These calculated values have been blurred a little, so none is exact

F on S's site next to W on Mo's site in 2H-MoS2 (P63/mmc) was studied in approximate HSE06, where its complex binding energy (isolated defects minus complex) for neutral pair from neutral constituents equals -0.28 eV. Interstitial C next to interstitial F in 4H-SiC (P63mc) was studied in approximate HSE06 (remark: the host may rearrange around C_i–F_i(+1)), where its complex binding energy (isolated defects minus complex) for C_i^{+2} + F_i^{-1} -> (C_i-F_i)^{+1} equals 1.85 eV. Al diffusing interstitially in hexagonal BN (P63/mmc) (hexagonal, +3 charge state) was studied in approximate HSE06, where its barrier to migration along the (0 0 1) plane equals 0.66 eV. Within approximate HSE06, P on N's site next to interstitial Ga in wurtzite GaN (P63mc) is found to have a complex binding energy (isolated defects minus complex) for P_N^{0} + Ga_i^{+1} -> (P_N-Ga_i)^{+1} of 0.68 eV. Within approximate HSE06, the La-Na pair (La_Ca–Na_Ca) in α-CaF2 is found to have a complex binding energy (isolated defects minus complex) for La_Ca^{+1} + Na_Ca^{-1} -> (La_Ca-Na_Ca)^{0} of 0.49 eV. Within approximate HSE06, the C-vacancy pair (C_Si–V_N) in β-Si3N4 (remark: C_Si–v_N can rearrange into a lower defect) is found to have a complex binding energy (isolated defects minus complex) for C_Si^{-1} + V_N^{-1} -> (C_Si-V_N)^{-2} of 2.16 eV. The Cl-H pair (Cl_O–H_i) in monoclinic ZrO2 was studied in approximate HSE06, where its complex binding energy (isolated defects minus complex) for Cl_O^{+1} + H_i^{+1} -> (Cl_O-H_i)^{+2} equals 0.29 eV. Within approximate HSE06, the N-N pair (N_C–N_C) in diamond (C) is found to have a complex binding energy (isolated defects minus complex) for N_C^{0} + N_C^{+1} -> (N_C-N_C)^{+1} of 1.78 eV. Within approximate HSE06, the N-vacancy pair (N_O–V_Sc) in bixbyite Sc2O3 is found to have a (+1/0) thermodynamic transition level above the valence band edge of 2.6 eV. Within approximate HSE06, the Zr-vacancy pair (Zr_Y–V_O) in cubic Y2O3 (Ia-3) is found to have a complex binding energy (isolated defects minus complex) for Zr_Y^{+1} + V_O^{0} -> (Zr_Y-V_O)^{+1} of 0.06 eV. Within approximate HSE06, the Sb–vacancy pair (Sb_Si–V_Si) in Si is found to have a (0/-1) thermodynamic transition level below the conduction band edge of -0.04 eV. Within approximate HSE06, C on O's site next to interstitial F in α-quartz SiO2 (P3221) (remark: C_O–F_i(+3) can rearrange into a lower defect; C_O–F_i(+3) may not be converged; C_O–F_i can rearrange into a lower defect; the host may rearrange around C_O–F_i(+3); F_i(+1) can rearrange into a lower defect; F_i can rearrange into a lower defect) is found to have a complex binding energy (isolated defects minus complex) for C_O^{+2} + F_i^{+1} -> (C_O-F_i)^{+3} of 4.08 eV. Within approximate HSE06, Cl on O's site next to Sn on Zn's site in wurtzite ZnO (P63mc) is found to have a complex binding energy (isolated defects minus complex) for neutral pair from neutral constituents of -0.72 eV. The C-F pair (C_O–F_i) in bixbyite In2O3 (Ia-3) was studied in approximate HSE06 (remark: C_O–F_i(+2) can rearrange into a lower defect; at or just beyond a band edge in HSE06), where its (+2/0) thermodynamic transition level above the valence band edge equals 2.97 eV. Within approximate r2SCAN, Hf diffusing interstitially in aluminum arsenide (AlAs) (+1 charge state, unpaired electrons: 3) (remark: If the spin changes on the way, to 1 unpaired electrons, the barrier in r2SCAN could be as low as 1.39 eV) is found to have an energy barrier for three-dimensional migration of 1.58 eV. Within approximate HSE06, a Ge vacancy (V_Ge) in zincblende Si0.5Ge0.5 (F-43m) (ordered alloy structure) (remark: v_Ge(0) can rearrange into a lower defect; v_Ge(-1) can rearrange into a lower defect) is found to have an acceptor ionization energy (0/-1) of 0.77 eV.